## orthorhombic LaYPt₂ (Amm2)
ML-r²SCAN results
transverse acoustic velocity: 1.66 km s⁻¹